Q: What does ML-r2SCAN give for RaEr2Se4 (Pnma)?
A: The mean electron mass is 0.5 m_e.

Q: What does ML-r2SCAN give for non-crystalline Al2O3-TiO2-HfO2-SrO (molar ratio 19.8:38.3:26.3:15.6) (remark: a learned potential made the glass)?
A: The static dielectric constant is 16.

Q: What does ML-r2SCAN+rVV10 with HSE06 band edges give for the niobium gallium carbide (10-10)/silver hexafluoroantimonate (110) contact (remark: this method failed a lab check)?
A: The electron barrier is 0.3 eV.

Task: estimate the ML-r2SCAN result for non-crystalline N74Al13Si8Co5 (remark: a learned potential made the glass; the modulus is about 15% above a fully relaxed glass's).
Answer: Young's modulus 93 GPa

Q: What does ML-r2SCAN give for the (010) surface of Ca3B2N4 (Cmce) (from the bulk band edges)?
A: The ionization energy is 3.5 eV.

Task: estimate the ML-r2SCAN result for the (010) surface of BeGeAs2 (Pca21).
Answer: surface energy 0.8 J/m2

Task: estimate the ML-r2SCAN+rVV10 result for a NaScMg2Hf2(10-11) slab (P-6m2, no. 187).
Answer: work function 3.3 eV

Q: What does ML-r2SCAN give for Pd3Pt2Cu (P4/mmm, no. 123)?
A: The phonon-limited resistivity at 300 K is 10 μΩ cm.

Task: estimate the ML-r2SCAN result for a Ba9Y2Ti12O36(10-11) slab (P3m1, no. 156).
Answer: surface energy 1.1 J/m2

Q: What does ML-r2SCAN+rVV10 give for a LiGa3As2Te2(114) slab (P-4m2, no. 115)?
A: The surface energy is 0.6 J/m2.

Task: estimate the ML-r2SCAN+rVV10 result for MnTe2 in bilayer form (remark: this method failed a lab check).
Answer: work of separation 0.38 J/m²

Task: estimate the ML-r2SCAN result for the (112) surface of ZrAlOs (Imma).
Answer: surface energy 2.2 J/m2

Q: What does ML-r2SCAN+rVV10 give for non-crystalline TiO2/Sc2O3-doped Ta2O5 (19.8 mol% TiO2 and 2.7 mol% Sc2O3) (remark: a learned potential made the glass)?
A: The Young's modulus is 94 GPa.

Q: What does ML-r2SCAN with HSE06 band edges give for La substituting for Ba in BaMo4O8(PO4)2 (I-42m, no. 121) (optimal growth conditions for forming the defect) (remark: further charges may be stable)?
A: The formation energy with Fermi level in mid gap is 2.2 eV.

Task: estimate the ML-r2SCAN+rVV10 result for non-crystalline Si0.73Mg0.18B0.09O1.4N0.25 (remark: a learned potential made the glass).
Answer: Young's modulus 88 GPa

Q: What does ML-r2SCAN+rVV10 with HSE06 band edges give for Be substituting for O in NiO2 (P-3m1, no. 164) (remark: further charges may be stable)?
A: The transition level above valence band (0/-1) is 1.6 eV.